{"formula": "Zr₅Si₃/CdZnTe₂ (110) interface", "xc": "ML-r²SCAN", "interface energy per unit area [J/m^2]": 0.60}
{"formula": "Co1 O6 Pt1 Sr2", "sg": "C2/c, monoclinic", "xc": "ML-r²SCAN+U", "remark": "without LO-TO splitting", "maximum zone-center phonon frequency (no LO-TO splitting) [cm^-1]": 689}
{"formula": "R-3m KDyS2(10-14) on I4/mmm SnF4(001), fit 2", "xc": "ML-r²SCAN+rVV10", "remark": "this method failed a lab check", "work of separation [J/m^2]": 0.44}
{"formula": "Ag3 Ge2 Sn6 Te12 Zn1", "sg": "I-42m, tetragonal", "xc": "ML-r²SCAN", "shear modulus [GPa]": 14.8}
{"formula": "Ca3 Cu1 Zn8", "sg": "R3m, rhombohedral", "xc": "ML-r²SCAN", "mean linear CTE at 300 K [ppm/°C]": 22.5}
{"formula": "InₓGa₁₋ₓAs (x = 0.5)/HgₓCd₁₋ₓSe (x = 0.1875) heterojunction grown on In₀.₅₆₂₅Ga₀.₄₃₇₅Sb(110)", "xc": "ML-HSE06 + spin-orbit coupling", "remark": "this method failed a lab check", "valence-band offset (In₀.₅Ga₀.₅As minus Hg₀.₁₈₇₅Cd₀.₈₁₂₅Se) [eV]": 0.76}
{"formula": "Hf (0001)/SnO₂ (110) (rutile structure) interface", "xc": "ML-r²SCAN+rVV10 with HSE06 band edges", "Schottky barrier height for electrons [eV]": -0.48}
{"formula": "Bi₂Al₄O₉ (100) on top of ZrMo₂O₈ (001)", "xc": "ML-r²SCAN+rVV10 with HSE06 band edges", "valence-band offset (Bi₂Al₄O₉ minus ZrMo₂O₈) [eV]": 2.69}
{"formula": "P1 Si1", "sg": "R-3c, rhombohedral", "case": "Co at the P position", "xc": "ML-HSE", "remark": "further charges may be stable", "E(-/0) - E_VBM [eV]": 0.74}
{"formula": "O7 Sr2 V2", "sg": "C2/m, monoclinic", "case": "F at the O position", "xc": "ML-r²SCAN with HSE06 band edges", "remark": "further charges may be stable", "E(0/+) - E_VBM [eV]": 3.32}
{"formula": "Hf1 Te3", "sg": "P2₁/m, monoclinic", "case": "neutral Hf vacancy defect, μ_Hf at the Hf-rich limit", "xc": "ML-r²SCAN+rVV10", "ΔE_f [eV]": 4.53}
{"formula": "CuAu (101)/RuSi (110) (caesium chloride structure) interface", "xc": "ML-r²SCAN+rVV10", "remark": "this method failed a lab check", "work of separation [J/m^2]": 2.79}
{"formula": "ZrAl3 on GaAs(001)", "xc": "ML-r²SCAN", "interface energy per unit area [J/m^2]": 0.82}
{"formula": "a-Al₂O₃-SiO₂-Y₂O₃ (molar ratio 37.8:51.9:10.4)", "xc": "an ML model of a learned potential", "ρ_mass [g cm⁻³]": 2.99}
{"formula": "ScIr₂/AlGaAs₂ (001) interface", "xc": "ML-r²SCAN with HSE06 band edges", "remark": "this method failed a lab check", "Schottky barrier height for electrons [eV]": 0.65}
{"formula": "a-Te₅₀Se₄₂In₈", "xc": "ML-r²SCAN with HSE06's shift", "remark": "a learned potential made the glass; this method failed a lab check", "predicted band gap energy by the Tauc method [eV]": 0.70}